These calculated values have been blurred a little, so none is exact.

Estimated work of separation without relaxation for the tantalum diselenide/single-layer hafnium diselenide junction (approximate r²SCAN+rVV10): 0.23 J/m².
Question: For O$_{i}$ migration in AlN (#186, wurtzite, charge state -2), what is the upper bound on the 3D migration barrier in approximate r2SCAN? Answer: about 1.6 eV.
We consider germanium selenide (001)/copper germanium selenide (010), for which the approximate r²SCAN+rVV10 work per unit area to separate the interface into two free surfaces is 0.61 J/m².
Our approximate r2SCAN estimate of the E(Si site, bulk Si$_{0.5}$Ge$_{0.5}$) − E(main interface site) for Mg incorporated on Ge or Si sites at the boundary between the Si$_{0.5}$Ge$_{0.5}$ layer and the underlying Si(111) (1.95×10¹⁴/cm²) (remark: the alloy is an ordered stand-in) is about -0.05 eV.
System: In0.8125Al0.1875As/AlAs0.5625Sb0.4375 on InP(001); functional: approximate HSE06 + spin-orbit coupling; valence band offset (In$_{0.8125}$Al$_{0.1875}$As relative to AlAs$_{0.5625}$Sb$_{0.4375}$): about -0.04 eV.
Modelling C on O's site next to Ge on Al's site in alpha-Al2O3 (R-3c) with approximate HSE06, one finds that the complex binding energy (neutral pair from neutral constituents, energy cost of separating the pair) is 3.82 eV.
If you need the E$_{m}$ (3D) for Si-vacancy-assisted migration of Si-site In in Si (#227, diamond-cubic, charge state -1) (remark: In r2SCAN, at the lowest form, the triplet lies only +0.02 eV from the closed shell before it relaxes, and it has a path only in the smaller cell), approximate HSE06 gives 2.47 eV.
